Surrogate-model predictions

{"formula": "4H-SiC", "case": "complex of the K interstitial and O at an interstitial site at nearest-neighbour separation", "xc": "ML-predicted HSE06", "pair binding energy (K_i(+1) + O_i(0) → K_i–O_i(+1)) [eV]": 0.73}
{"formula": "cubic GaAs", "case": "Si atom occupying an As site beside a F atom occupying an As site", "xc": "estimated HSE06", "binding energy when E_F lies at mid-gap [eV]": 0.65}
{"formula": "ceria (CeO2)", "sg": "Fm-3m", "case": "single Cu interstitial next to Fe at an interstitial site", "xc": "estimated HSE06", "binding energy at E_F = mid-gap [eV]": 0.19}
{"formula": "β-Ga2O3", "case": "Be_i interstitial beside a V_O vacancy", "xc": "ML-predicted HSE06", "remark": "shallow levels aren't counted", "thermodynamic +2/0 level above the valence band [eV]": 3.98}
{"formula": "diamond", "case": "nearest-neighbor pair of interstitial N and a Cr atom occupying a C site", "xc": "surrogate HSE06", "remark": "shallow levels aren't counted", "transition level above valence band (+1/0) [eV]": 2.62}
{"formula": "cubic BN", "case": "C on N's site next to Re on B's site", "xc": "estimated HSE06", "binding energy (positive if they attract) (Fermi level at mid-gap) [eV]": 2.18}
{"formula": "HfO2", "case": "Co_int(+3), monoclinic", "xc": "ML-predicted r2SCAN", "energy barrier for diffusion (excluding formation) [eV]": 3.64}
{"formula": "rutile SnO2", "case": "one Nb atom in place of a host Sn atom next to one Ba atom in place of a host Sn atom", "xc": "estimated HSE06", "binding energy (positive if they attract) (Ba_Sn(-1) + Nb_Sn(+1) → Ba_Sn–Nb_Sn(0)) [eV]": 1.06}
{"formula": "cubic ZnS", "case": "Fe_Zn-V_Zn pair", "xc": "ML-predicted HSE06", "remark": "shallow levels aren't counted", "transition level above valence band (0/-1) [eV]": 0.7}
{"formula": "cubic In2O3", "case": "Se_O-F_i complex", "xc": "surrogate HSE06", "complex binding energy, Se_O(+2) + F_i(-1) → Se_O–F_i(+1) [eV]": 1.29}
{"formula": "zinc-blende GaP", "case": "Be on the Ga site paired with the Ga vacancy", "xc": "ML-predicted HSE06", "reaction energy gain for Be_Ga(-1) + v_Ga(0) → Be_Ga–v_Ga(-1) [eV]": 0.11}
{"formula": "rock-salt MgO", "case": "Mg_i defect and the I_O substitutional defect side by side", "xc": "ML-estimated HSE06", "reaction energy gain for I_O(-1) + Mg_i(0) → I_O–Mg_i(-1) [eV]": 0.98}
{"formula": "rhombohedral LaAlO3", "case": "one K atom in an interstitial position as a nearest neighbour of Li substituting for Al", "xc": "ML-predicted HSE06", "remark": "shallow levels aren't counted", "transition level above valence band (+2/+1) [eV]": 0.36}
{"formula": "HfSiO4", "sg": "I41/amd", "case": "one Re atom in place of a host Hf atom as a nearest neighbour of P occupying one Si site", "xc": "surrogate HSE06", "association energy for P_Si(+1) + Re_Hf(+3) → P_Si–Re_Hf(+4) [eV]": -1.15}
{"formula": "2H-MoS2", "sg": "P63/mmc", "case": "fluorine replacing a sulfur atom paired with an extra, interstitial oxygen atom", "xc": "ML-predicted HSE06", "binding energy (positive if they attract) (between neutral defects) [eV]": 0.51}
{"formula": "α-quartz SiO2", "sg": "P3221", "case": "first-neighbour pair formed by a single Mg atom replacing Si and a single Be atom replacing Si", "xc": "ML-HSE06", "remark": "shallow levels aren't counted", "ε(0/-1) above the valence band maximum [eV]": 2.54}